Throughout this document, values are a machine-learned model's estimates of what the named functional would produce, not calculations or measurements. Some random noise has been added.

For a vacancy of N next to Bi on N's site in wurtzite GaN (P63mc), we find the ML-predicted hybrid DFT (HSE06) Eb (neutral defects, positive means attraction) to be 1.01 eV.
Method: ML-predicted hybrid DFT (HSE06); property: E_bind (positive means attraction) for neutral defects; structure: the carbon self-interstitial adjacent to interstitial vanadium in 4H-SiC; value: about 2.0 eV.
For boron incorporated on the scandium sublattice complexed with sulfur incorporated on the oxygen sublattice (BSc–SO) in cubic scandia, the pair binding energy (energy cost of separating the pair) for neutral pair from neutral constituents expected from ML-predicted hybrid DFT (HSE06) is 1.0 eV.
In ML-predicted hybrid DFT (HSE06), the binding energy E_b (neutral defects, > 0 is attractive) associated with V_O-Te_O in anatase titania is about 1.00 eV.
Density functional theory with ML-predicted hybrid DFT (HSE06) puts the pairing energy (neutral pair from neutral constituents, positive = bound) for the Bi–Na complex (Bi_O–Na_i) in rhombohedral perovskite lanthanum aluminum oxide at about 2.9 eV.
In the ML-predicted hybrid DFT (HSE06) description of Ni on Cu's site next to interstitial N in Cu2O (Pn-3m), the association energy for neutral defects (energy cost of separating the pair) is about 2.52 eV.
We consider the complex formed by vanadium in an interstitial position and Co in an interstitial position in cubic cadmium(II) telluride, for which the ML-predicted hybrid DFT (HSE06) pairing energy (positive = bound) for neutral pair from neutral constituents is 2.6 eV.
The ML-predicted hybrid DFT (HSE06) number for the binding energy Eb for neutral defects (positive means attraction) of La on Zn's site next to Sc on Zn's site in zinc-blende ZnS (F-43m) is 0.7 eV.
For reference, the ML-predicted hybrid DFT (HSE06) binding energy of the complex (energy cost of separating the pair) for neutral defects for interstitial H next to interstitial Pt in wurtzite ZnO (P63mc) is 2.0 eV.
According to ML-predicted hybrid DFT (HSE06), the association energy (positive = bound) for neutral pair from neutral constituents for an Au<sub>i</sub>-H<sub>i</sub> pair in hafnon (hafnium silicate) equals 3.1 eV.
In the ML-predicted hybrid DFT (HSE06) description of the Mo<sub>W</sub>-Si<sub>Se</sub> associate in 2H-tungsten diselenide, the association energy (positive if bound) for neutral pair from neutral constituents is 0.6 eV.
In this work, the binding energy (positive if they attract) (between neutral defects) for a complex of a Ta atom occupying a Si lattice site and a W interstitial (Ta$_{\mathrm{Si}}$–W$_{\mathrm{i}}$) in tetragonal zirconium silicate (I4$_1$/amd) at the ML-predicted hybrid DFT (HSE06) level is about 0.70 eV.
Based on ML-predicted hybrid DFT (HSE06), the complex binding energy for neutral pair from neutral constituents (positive means attraction) for As on N's site next to interstitial Zn in h-BN (P63/mmc) is estimated at 1.64 eV.
For the pair binding energy (> 0 is attractive) for neutral pair from neutral constituents of a Fe-on-N substitution paired with B in an interstitial position in sinoite (Si2N2O), ML-predicted hybrid DFT (HSE06) yields 5.8 eV.
Entry for a pair made of an interstitial Ag atom and an interstitial Zn atom in sinoite (Si2N2O): ML-predicted hybrid DFT (HSE06) binding energy (neutral pair from neutral constituents, positive = bound) = about 1.1 eV.
